# Neural-network predictions for known or invented materials

[ML-r2SCAN+rVV10 with HSE06 band edges] Pbcn V2C(010) on Fm-3m CaO(100) (remark: this method failed a lab check): electron barrier = 1.05 eV
[ML-r2SCAN meta-GGA] monoclinic Hf₃TiC₄ (C2/m), (001) face: work function = 3.35 eV
[ML-r2SCAN meta-GGA] monoclinic Ni₂SnGe₂ (C2/m): estimated band gap = 0.00 eV
[ML-r2SCAN meta-GGA] monoclinic Cu₂Al₂Se₃S (C2): static permittivity = 8.6
[ML-r2SCAN+rVV10 with HSE06 band edges] Fd3̄m YRh₂(100) contact on Pmn2₁ AgCd₂GaS₄(100) (remark: this method failed a lab check): electron barrier = 0.35 eV
[ML-r2SCAN meta-GGA] hexagonal La (P6₃/mmc), dilute-limit As incorporation: heat of solution from its element = -2.36 eV
[ML-r2SCAN+rVV10, quasi-harmonic to first order] tetragonal Bi₇Ga₁₆PS₃₂ (I4): mean linear thermal expansion at 300 K by r2SCAN = 9.9 10⁻⁶/K
[ML-RPBE] Ba2FeCrO5 (Pmc21), (010) surface: adsorption energy of H by RPBE = -0.57 eV
[ML-r2SCAN meta-GGA] Br solute in Al at 650 K: free energy of segregation to grain boundaries = -1.62 eV
[ML-r2SCAN+rVV10] rhombohedral W₃BiMoS₁₀ (R3m): energy of formation = -0.77 eV per atom
[ML-r2SCAN meta-GGA] Al18V4Mo5Rh4W (C2/m): resistivity at 300 K = 60 μΩ cm
[ML-r2SCAN+U] rhombohedral LiMg₂MoO₆ (R3): hole mass = 6.0 m_e
[ML-r2SCAN meta-GGA] Dy2W3O12 (C2/c) (remark: 4f levels left out): estimated band gap = 4.25 eV
[ML-r2SCAN meta-GGA] non-crystalline silicon lanthanum oxynitride (La/(Si+La) = 0.31, N/(N+O) = 0.35) (remark: a learned potential made the glass): formation energy = -2.48 eV/atom
[ML-r2SCAN+rVV10 with HSE06 band edges] Sb(011̄2)/single-layer PtTe₂ contact (remark: this method failed a lab check): electron barrier = 0.56 eV
[ML-r2SCAN meta-GGA] orthorhombic V₅Rh₆Zn (Immm): plasma frequency = 2.56 eV
[ML-r2SCAN with HSE06 band edges] film of AuGa₂ on O-terminated diamond(001) (remark: this method failed a lab check): electron barrier = 3.49 eV
[ML-r2SCAN meta-GGA] rhombohedral Be₄Se₃Te (R3m): mean linear thermal expansion at 300 K = 7.8 ppm/K
[ML-HSE06 hybrid DFT] monoclinic BiGaTm₂O₆ (C2/c), (110) face, from the bulk band edges (remark: 4f levels left out): ionization potential = 6.00 eV
[ML-r2SCAN meta-GGA] orthorhombic RhAg₄ (Pmmm): energy of formation = 0.12 eV per atom
[ML-r2SCAN+rVV10] Pbcn MgTe₂O₅(110)/Cmcm CaAg(001) stack (remark: this method failed a lab check): work of separation = 2.39 J/m²
[ML-r2SCAN meta-GGA] hexagonal Er₂NBr₂ (P6₃/mmc): mean linear thermal expansion at 300 K = 14.2 ppm/K
[ML-r2SCAN meta-GGA] KFeHfS4 (P2/m): hole mass = 0.99 m_e
[ML-r2SCAN meta-GGA] trigonal LaMnSbO₆ (P312): hole mass = 5.3 m_e